Surrogate-model predictions

Compound & Functional & Remark & Result \\
\hline
film of Ar(111) on RbSmS$_2$(0001) & ML-estimated r2SCAN+rVV10 & - & work of interfacial separation 0.09 J m⁻² \\
film of Ru$_2$Si(100) on Ti$_5$Al$_2$C$_3$(0001) & ML-estimated r2SCAN+rVV10 & - & work of interfacial separation 5.15 J m⁻² \\
Cmcm Sr3Sn2O7(100) on Fm-3m RbH(100) & ML-estimated r2SCAN+rVV10 & - & work of interfacial separation 0.83 J m⁻² \\
I4/mcm W5Si3(110) on Fm-3m CsH(100) & ML-estimated r2SCAN+rVV10 & this method failed a lab check: work of separation & work of interfacial separation 1.11 J m⁻² \\
film of HgIn(01$\bar{1}$2) on RbDyO$_2$(10$\bar{1}$4) & ML-estimated r2SCAN+rVV10 & this method failed a lab check: work of separation & work of interfacial separation 0.65 J m⁻² \\
film of Nb$_2$Se$_3$(10$\bar{1}$) on tetragonal HfO$_2$(100) & ML-estimated r2SCAN+rVV10 & this method failed a lab check: work of separation & work of interfacial separation 0.82 J m⁻² \\
film of Ta(111) on CaGeN$_2$(110) & ML-estimated r2SCAN+rVV10 & this method failed a lab check: work of separation & work of interfacial separation 3.47 J m⁻² \\
P4/nmm ZrSiS(001) on P42/mnm Bi2MgO6(100) & ML-estimated r2SCAN+rVV10 & this method failed a lab check: work of separation & work of interfacial separation 1.31 J m⁻² \\
Cu(001) bonded to KCl(001) (rock salt structure) & ML-estimated r2SCAN+rVV10 & this method failed a lab check: a work of adhesion's change between two substrates & work of separation (WoS) 0.4 J m⁻² \\
La(001) on KBr(001) (rock salt structure) & ML-estimated r2SCAN+rVV10 & this method failed a lab check: a work of adhesion's change between two substrates & work of separation (WoS) 0.37 J m⁻² \\
film of TaO$_2$(100) on TiSi$_2$(010) [Fddd] & ML-estimated r2SCAN+rVV10 & - & work of interfacial separation 1.66 J m⁻² \\
film of IrAs$_3$(100) on MgSe(100) & ML-estimated r2SCAN+rVV10 & - & work of interfacial separation 0.39 J m⁻² \\
Au(111) bonded to Ca-terminated CaTiO$_3$(010) (orthorhombic perovskite structure) & ML-estimated r2SCAN+rVV10 & this method failed a lab check: a work of adhesion's change between two substrates & work of separation (WoS) 0.89 J m⁻² \\
film of NbAs(001) on BaNiF$_6$(10$\bar{1}$0) & ML-estimated r2SCAN+rVV10 & this method failed a lab check: work of separation & work of interfacial separation 3.22 J m⁻² \\
film of YGa$_2$(0001) on BaCu$_2$Se$_2$(100) & ML-estimated r2SCAN+rVV10 & this method failed a lab check: work of separation & work of interfacial separation 2.67 J m⁻² \\
film of Sr$_2$GeSe$_4$(010) on Bi$_{12}$GeO$_{20}$(110) & ML-estimated r2SCAN+rVV10 & - & work of interfacial separation 0.71 J m⁻² \\